{"formula": "amorphous Ag12Se88", "xc": "ML-r2SCAN+rVV10", "remark": "a learned potential made the glass", "density (d) [g/cm^3]": 4.95}
{"formula": "Ir", "sg": "Fm-3m", "case": "dilute Ru solute", "xc": "ML-DFT-r2SCAN", "ΔH_sol (elemental solute reference) [eV]": -0.16}
{"formula": "Lu₂Se₂S", "sg": "R3̄m", "xc": "ML-DFT-r2SCAN", "ion-clamped dielectric constant (r²SCAN)": 6.29}
{"formula": "TiHf₅Ra₆O₁₈", "sg": "C2/m", "xc": "ML-DFT-r2SCAN", "estimated electronic band gap [eV]": 3.10}